Approximate values from a learned model for real and hypothetical materials:

Within ML-r²SCAN, PtPdSrGe (Imm2) is found to have a reflectance at 633 nm of 50 %.

Ir₄Co₈Al₇Ca₄ (Cm) was studied in ML-r²SCAN, where its reflectance at 633 nm equals 57 %.

Within ML-r²SCAN, TaSb5W6 (Immm) is found to have a reflectance at 633 nm of 52 %.

Ca2CuGa3 (Amm2) was studied in ML-r²SCAN, where its reflectance at 633 nm equals 59 %.

Within ML-r²SCAN, Zr6MoAg (Cmme) is found to have a reflectance at 633 nm of 61 %.

Within ML-r²SCAN, AgPdMg₂ (P-3m1) is found to have a reflectance at 633 nm of 88 %.

Mg₅Ca₃ (Cmmm) was studied in ML-r²SCAN, where its reflectance at 633 nm equals 72 %.

Within ML-r²SCAN, Pd₁₂Y₂P₇ (P-3) is found to have a reflectance at 633 nm of 53 %.

Within ML-r²SCAN, Au₂PdIn₈ (C2/m) is found to have a reflectance at 633 nm of 81 %.

Within ML-r²SCAN, Ga₃PdSc₃ (C2/m) is found to have a reflectance at 633 nm of 53 %.

Au₂Ag₂Zn₃Mg (R3) was studied in ML-r²SCAN, where its reflectance at 633 nm equals 73 %.

YBeSb2 (Pnma) was studied in ML-r2SCAN+rVV10, where its reflectance at 633 nm equals 44 %.

Y3Ru2PdGa3 (P-62m) was studied in ML-r²SCAN, where its reflectance at 633 nm equals 55 %.

Within ML-r²SCAN, Cu₅MgBa₂ (I4/mmm) is found to have a reflectance at 633 nm of 60 %.

Within ML-r2SCAN+rVV10, Ag₅SbTe₄ (C2/m) is found to have a reflectance at 633 nm of 50 %.

Sn₅Al₂Y₅ (P6/mmm) was studied in ML-r²SCAN, where its reflectance at 633 nm equals 54 %.

Co₈AlNbMn₃Ta₂ (I4₁/a) was studied in ML-r²SCAN, where its reflectance at 633 nm equals 52 %.

Within ML-r²SCAN, CuPt₃Li (Imm2) is found to have a reflectance at 633 nm of 66 %.

IrFeTa₆ (Pm-3) was studied in ML-r²SCAN, where its reflectance at 633 nm equals 64 %.

Within ML-r²SCAN, Tl₂Cu₂Ca (I4/mmm) is found to have a reflectance at 633 nm of 67 %.

Ba4CuScO (Cmcm) was studied in ML-r²SCAN, where its reflectance at 633 nm equals 49 %.

Pt4Cu5Bi (P-1) was studied in ML-r²SCAN, where its reflectance at 633 nm equals 62 %.

Al₅Ag₃Sr₂ (P-4m2) was studied in ML-r²SCAN, where its reflectance at 633 nm equals 61 %.

Within ML-r²SCAN, Y8AsP4Se3 (R-3m) is found to have a reflectance at 633 nm of 17 %.

Ru₃InV₄ (Pmmm) was studied in ML-r²SCAN, where its reflectance at 633 nm equals 58 %.

GeIn₄Zn (I4₁/amd) was studied in ML-r²SCAN, where its reflectance at 633 nm equals 81 %.

Within ML-r²SCAN, RuTaS₄ (Fmmm) is found to have a reflectance at 633 nm of 36 %.

Sn₃NiGa₃Sc₅Hf (I-42m) was studied in ML-r²SCAN, where its reflectance at 633 nm equals 51 %.

Nb₅WC₆ (C2/m) was studied in ML-r²SCAN, where its reflectance at 633 nm equals 56 %.

Within ML-r²SCAN, Zn₂AuLa (Cmcm) is found to have a reflectance at 633 nm of 59 %.

Within ML-r²SCAN, Ta₂MgB₆ (P6/mmm) is found to have a reflectance at 633 nm of 56 %.

Within ML-r²SCAN, Pd₂Ti₄La (R-3m) is found to have a reflectance at 633 nm of 59 %.